# Surrogate-model predictions for known or invented materials (not first-principles results)

amorphous hafnium germanium aluminum oxynitride (Hf0.61Ge0.32Al0.07O1.241N0.483); ML-r²SCAN+rVV10 (remark: a learned potential made the glass); density: 7.83 g/cm³
amorphous Zr95Ba5 oxynitride with 83% N; ML-r²SCAN+rVV10 (remark: a learned potential made the glass); density: 5.53 g/cm³
amorphous Fe0.71Zr0.19Ta0.1; ML-r2SCAN meta-GGA (remark: a learned potential made the glass); density: 8.61 g/cm³
amorphous Nb0.34Ga0.29Co0.28Cr0.09; ML-r2SCAN meta-GGA (remark: a learned potential made the glass); density: 8.15 g/cm³
amorphous silicon aluminum oxynitride (Si0.9Al0.1O0.975N0.65); ML-r²SCAN+rVV10 (remark: a learned potential made the glass); density: 2.69 g/cm³
amorphous Sb0.43S0.31Ge0.26; ML-r²SCAN+rVV10 (remark: a learned potential made the glass); density: 4.86 g/cm³
amorphous Al0.63Bi0.28Te0.09O1.55; ML-r²SCAN+rVV10 (remark: a learned potential made the glass); density: 5.40 g/cm³
amorphous Zn0.51Mg0.27Hf0.22O1.22; ML-r²SCAN+rVV10 (remark: a learned potential made the glass); density: 6.10 g/cm³
amorphous Hf0.52Zr0.19Al0.18Si0.11O1.91; ML-r²SCAN+rVV10 (remark: a learned potential made the glass); density: 7.01 g/cm³
amorphous Co0.56Pt0.27B0.09Si0.08; ML-r2SCAN meta-GGA (remark: a learned potential made the glass); density: 11.81 g/cm³
amorphous In79Y16Mg5 oxide; ML-r²SCAN+rVV10 (remark: a learned potential made the glass); density: 6.47 g/cm³
amorphous Si0.54Ge0.24W0.17Se0.05; ML-r²SCAN+rVV10 (remark: a learned potential made the glass); density: 6.07 g/cm³
amorphous Al0.39Sn0.36Zn0.25O1.55; ML-r²SCAN+rVV10 (remark: a learned potential made the glass); density: 5.21 g/cm³
amorphous phosphorus boron oxynitride (P0.95B0.05O2.133N0.211); ML-r²SCAN+rVV10 (remark: a learned potential made the glass); density: 2.57 g/cm³
amorphous Ta0.3Ti0.29Al0.22Hf0.19O2.04; ML-r²SCAN+rVV10 (remark: a learned potential made the glass); density: 6.29 g/cm³
amorphous Si71Y29 oxynitride with 64% N; ML-r²SCAN+rVV10 (remark: a learned potential made the glass); density: 3.69 g/cm³
amorphous Nb65Ta28Hf7 oxide; ML-r²SCAN+rVV10 (remark: a learned potential made the glass); density: 5.31 g/cm³
amorphous tin gallium indium oxide (Ga/(Sn+Ga+In) = 0.08, In/(Sn+Ga+In) = 0.07); ML-r²SCAN+rVV10 (remark: a learned potential made the glass); density: 6.53 g/cm³
amorphous B0.73Ge0.27O1.64; ML-r²SCAN+rVV10 (remark: a learned potential made the glass); density: 2.44 g/cm³
amorphous Hf74B14Zn12; ML-r2SCAN meta-GGA (remark: a learned potential made the glass); density: 12.80 g/cm³
amorphous Si0.37Al0.31P0.17B0.15O1.86; ML-r²SCAN+rVV10 (remark: a learned potential made the glass); density: 2.32 g/cm³
amorphous Sb29S71; ML-r²SCAN+rVV10 (remark: a learned potential made the glass); density: 3.56 g/cm³
amorphous Hf0.57Ta0.21Zr0.17Pb0.05O2.06; ML-r²SCAN+rVV10 (remark: a learned potential made the glass); density: 8.46 g/cm³
amorphous titanium hafnium oxynitride (Ti0.77Hf0.23O0.979N0.68); ML-r²SCAN+rVV10 (remark: a learned potential made the glass); density: 5.64 g/cm³